Estimates, from a fitted model

Reminder to self: ML-estimated melting temperature of AuO$_3$Pr = 2300 K.